Within ML-DFT (r2SCAN), Cu$_2$CN$_2$ (I4/mmm) is found to have a total infrared intensity of 2731 km/mol. Within ML-DFT (r2SCAN), YV$_3$N$_6$ (P2$_1$/m) is found to have a total infrared intensity of 24796 km/mol.